## melt-quenched amorphous Nb2O5–CaO–P2O5 (48 mol% Nb2O5, 42.5 mol% CaO, 9.4 mol% P2O5)
ML-r2SCAN with HSE06's shift results
remark: a learned potential made the glass; this method failed a lab check
estimated Tauc band gap: 4.44 eV

## melt-quenched amorphous HfO2-doped ZrO2 (18 mol% HfO2)
ML-r2SCAN with HSE06's shift results
remark: a learned potential made the glass; this method failed a lab check
estimated Tauc band gap: 5.09 eV

## melt-quenched amorphous Ge84Sb16 (at.%)
ML-r2SCAN with HSE06's shift results
remark: a learned potential made the glass; this method failed a lab check
estimated Tauc band gap: 0.30 eV

## amorphous Ge54Sb17As4Se25
ML-r2SCAN with HSE06's shift results
remark: a learned potential made the glass; this method failed a lab check
estimated Tauc band gap: 0.39 eV

## melt-quenched amorphous Si0.62Y0.38O0.91N0.6
ML-r2SCAN with HSE06's shift results
remark: a learned potential made the glass; this method failed a lab check
estimated Tauc band gap: 4.64 eV

## melt-quenched amorphous Al2O3–B2O3–La2O3 (72 mol% Al2O3, 23 mol% B2O3, 5 mol% La2O3)
ML-r2SCAN with HSE06's shift results
remark: a learned potential made the glass; this method failed a lab check
estimated Tauc band gap: 6.50 eV

## melt-quenched amorphous Ge7Te50S43 (at.%)
ML-r2SCAN with HSE06's shift results
remark: a learned potential made the glass; this method failed a lab check
estimated Tauc band gap: 0.76 eV

## amorphous W48Zr34Y18 oxide
ML-r2SCAN with HSE06's shift results
remark: a learned potential made the glass; this method failed a lab check
estimated Tauc band gap: 4.26 eV

## melt-quenched amorphous W0.64B0.36O0.98N0.98
ML-r2SCAN with HSE06's shift results
remark: a learned potential made the glass; this method failed a lab check
estimated Tauc band gap: 3.04 eV

## amorphous La36Nb33Cu31 oxide
ML-r2SCAN with HSE06's shift results
remark: a learned potential made the glass; this method failed a lab check
estimated Tauc band gap: 4.12 eV

## melt-quenched amorphous Sb26Se70S4 (at.%)
ML-r2SCAN with HSE06's shift results
remark: a learned potential made the glass; this method failed a lab check
estimated Tauc band gap: 1.19 eV

## melt-quenched amorphous Ta2O5–Al2O3–TiO2 (37.2 mol% Ta2O5, 28.1 mol% Al2O3, 34.7 mol% TiO2)
ML-r2SCAN with HSE06's shift results
remark: a learned potential made the glass; this method failed a lab check
estimated Tauc band gap: 4.41 eV

## melt-quenched amorphous ZrO2–Nb2O5 (85.1 mol% ZrO2, 14.9 mol% Nb2O5)
ML-r2SCAN with HSE06's shift results
remark: a learned potential made the glass; this method failed a lab check
estimated Tauc band gap: 4.41 eV

## amorphous B62Si20Al18 oxide
ML-r2SCAN with HSE06's shift results
remark: a learned potential made the glass; this method failed a lab check
estimated Tauc band gap: 7.50 eV

## amorphous W oxynitride with 17% N
ML-r2SCAN with HSE06's shift results
remark: a learned potential made the glass; this method failed a lab check
estimated Tauc band gap: 3.46 eV

## melt-quenched amorphous BaO–TiO2 (52 mol% BaO, 48 mol% TiO2)
ML-r2SCAN with HSE06's shift results
remark: a learned potential made the glass; this method failed a lab check
estimated Tauc band gap: 4.79 eV

## melt-quenched amorphous In2O3–HfO2–SiO2 (41.8 mol% In2O3, 41.1 mol% HfO2, 17 mol% SiO2)
ML-r2SCAN with HSE06's shift results
remark: a learned potential made the glass; this method failed a lab check
estimated Tauc band gap: 3.28 eV

## amorphous Au85Ba15 oxide
ML-r2SCAN with HSE06's shift results
remark: a learned potential made the glass; this method failed a lab check
estimated Tauc band gap: 3.04 eV

## amorphous Si75Mo14Al7Li4 oxide
ML-r2SCAN with HSE06's shift results
remark: a learned potential made the glass; this method failed a lab check
estimated Tauc band gap: 4.58 eV

## melt-quenched amorphous Ge30As58S12 (at.%)
ML-r2SCAN with HSE06's shift results
remark: a learned potential made the glass; this method failed a lab check
estimated Tauc band gap: 0.66 eV

## melt-quenched amorphous As21Te59Se20 (at.%)
ML-r2SCAN with HSE06's shift results
remark: a learned potential made the glass; this method failed a lab check
estimated Tauc band gap: 0.71 eV

## melt-quenched amorphous B2O3–WO3–Li2O (31.2 mol% B2O3, 61.1 mol% WO3, 7.6 mol% Li2O)
ML-r2SCAN with HSE06's shift results
remark: a learned potential made the glass; this method failed a lab check
estimated Tauc band gap: 4.35 eV

## melt-quenched amorphous B2O3–La2O3–SiO2 (66 mol% B2O3, 28.2 mol% La2O3, 5.8 mol% SiO2)
ML-r2SCAN with HSE06's shift results
remark: a learned potential made the glass; this method failed a lab check
estimated Tauc band gap: 6.58 eV

## melt-quenched amorphous Hf0.66Y0.34O1.29N0.36
ML-r2SCAN with HSE06's shift results
remark: a learned potential made the glass; this method failed a lab check
estimated Tauc band gap: 3.85 eV